Machine-learning estimates for possibly hypothetical materials (not simulated directly).

According to ML-r²SCAN, orthorhombic VKO$_{3}$ (P2$_{1}$2$_{1}$2$_{1}$) has a mean electron mass of 9.3 electron masses.
At the ML-HSE06 with spin-orbit coupling where it matters, over all directions level, Cs2KAs (F-43m) shows a mean electron mass of 0.213 electron masses.
At the ML-r2SCAN+rVV10 level, Cr2Te7Cl8 (P-1) shows a mean electron mass of 1.92 electron masses.
At the ML-r²SCAN level, Tl3Er7In6O24 (R-3) shows a mean electron mass of 0.37 electron masses.